Machine-learning estimates, not calculations

Q: What does ML-r2SCAN+rVV10 give for a film of MoSi2(001) on TiAlN2(001) [rock salt (100)]?
A: The work of separation is 2.33 J/m².

Task: estimate the ML-r2SCAN+rVV10 result for a film of tetragonal MoO2(101) on TiSb2(110).
Answer: work of separation 2.12 J/m²

Task: estimate the ML-r2SCAN+rVV10 result for a film of TiAl3(101) on SrMg(110).
Answer: work of separation 1.93 J/m²

Q: What does ML-r2SCAN+rVV10 give for a film of Na(100) on CaS(100) (remark: this method failed a lab check: work of separation)?
A: The work of separation is 0.44 J/m².

Q: What does ML-r2SCAN+rVV10 give for a film of In(110) on PtTe(0001)?
A: The work of separation is 0.75 J/m².

Task: estimate the ML-r2SCAN+rVV10 result for Fd-3m Bi2Ir2O7(110) on Pm-3m TbMg(110).
Answer: work of separation 4.67 J/m²

Task: estimate the ML-r2SCAN+rVV10 result for a film of CuInS2(110) on BiFeO3(11-20).
Answer: work of separation 1.28 J/m²

Task: estimate the ML-r2SCAN+rVV10 result for Fm-3m Au(110) on Cmcm TiSi2(001).
Answer: work of separation 2.52 J/m²